Surrogate-model predictions

| crystal | functional | remark | work per unit area to separate the interface into two free surfaces [J m-2] |
|---|---|---|---|
| Pm-3m FeCo(110) on Pnnm Pd2B(101) | ML-estimated r2SCAN+rVV10 | - | 3.81 |
| Fd-3m NdPt2(100) on P-3m1 Ho2O2Se(01-11) | ML-estimated r2SCAN+rVV10 | this method failed a lab check: work of separation | 1.55 |
| Mn5Ge3(10-10) on a W2C(010) substrate | ML-estimated r2SCAN+rVV10 | - | 3.73 |
| I4/mcm W5Si3(100) on P3121 BeF2(10-10) | ML-estimated r2SCAN+rVV10 | this method failed a lab check: work of separation | 0.96 |
| NbP(001) on a V3S(110) substrate | ML-estimated r2SCAN+rVV10 | - | 3.82 |
| MnAl(001) on a CuS2(100) substrate | ML-estimated r2SCAN+rVV10 | - | 3.44 |
| Li(111) on a Ni(100) substrate | ML-estimated r2SCAN+rVV10 | - | 2.71 |
| Ag2BaSnS4(100) on a PbF2(111) substrate | ML-estimated r2SCAN+rVV10 | - | 0.69 |
| P63/mmc Ti(0001) on I41/amd GdVO4(110) | ML-estimated r2SCAN+rVV10 | this method failed a lab check: work of separation | 2.89 |
| CrO2(100) on a SrCl2(111) substrate | ML-estimated r2SCAN+rVV10 | this method failed a lab check: work of separation | 0.66 |
| Cu3Al(021) on a TiSe2(0001) substrate | ML-estimated r2SCAN+rVV10 | - | 0.96 |
| Cu3Sn(100) on a NbIr3(110) substrate | ML-estimated r2SCAN+rVV10 | - | 3.85 |
| WO3(001) on a cubic LaAlO3(100) substrate | ML-estimated r2SCAN+rVV10 | - | 1.34 |
| Mg(10-10) on a SnO(001) substrate | ML-estimated r2SCAN+rVV10 | this method failed a lab check: work of separation | 0.39 |
| W2B(211) on an Ar(100) substrate | ML-estimated r2SCAN+rVV10 | this method failed a lab check: work of separation | 0.18 |
| F-43m BeSe(111)A on P21/m V2O5(001) | ML-estimated r2SCAN+rVV10 | - | 1.1 |
| I4/mmm Pa(110) on Cmcm YGe3(010) | ML-estimated r2SCAN+rVV10 | - | 3.53 |
| I41/amd ScPO4(110) on Fm-3m CaS(100) | ML-estimated r2SCAN+rVV10 | - | 0.45 |
| I4/m Zr5Te4(110) on I4/mmm TiGa3(001) | ML-estimated r2SCAN+rVV10 | - | 1.75 |
| TaSi2(10-10) on a PbTe(110) substrate | ML-estimated r2SCAN+rVV10 | this method failed a lab check: work of separation | 1.59 |
| CoPt(101) on an Al4CO4(110) substrate | ML-estimated r2SCAN+rVV10 | this method failed a lab check: work of separation | 0.93 |
| CaWO4(112) on a ZnAl2S4(100) substrate | ML-estimated r2SCAN+rVV10 | - | 0.95 |
| Nb3Au(111) on an Er(0001) substrate | ML-estimated r2SCAN+rVV10 | - | 3.41 |
| YPt3(110) on a GaAs(110) substrate | ML-estimated r2SCAN+rVV10 | this method failed a lab check: work of separation | 2.77 |
| P63/mmc Re(0001) on Fm-3m YB12(111) | ML-estimated r2SCAN+rVV10 | - | 6.26 |
| Pm-3m Cu3Au(111) on Pnma MoO3(100) | ML-estimated r2SCAN+rVV10 | this method failed a lab check: work of separation | 0.76 |
| Pd3Sn(100) on a PbClF(001) substrate | ML-estimated r2SCAN+rVV10 | this method failed a lab check: work of separation | 0.89 |
| BaSnF6(01-12) on a CaZnF4(001) substrate | ML-estimated r2SCAN+rVV10 | - | 0.78 |
| Nb(111) on a LaMg3(111) substrate | ML-estimated r2SCAN+rVV10 | - | 2.81 |
| Ni3Ge(111) on a CaCd2As2(0001) substrate | ML-estimated r2SCAN+rVV10 | this method failed a lab check: work of separation | 1.61 |
| W2B(101) on a Gd2BiO2(001) substrate | ML-estimated r2SCAN+rVV10 | - | 3.23 |
| TiGe2(001) on a ScAlO3(110) substrate | ML-estimated r2SCAN+rVV10 | this method failed a lab check: work of separation | 1.66 |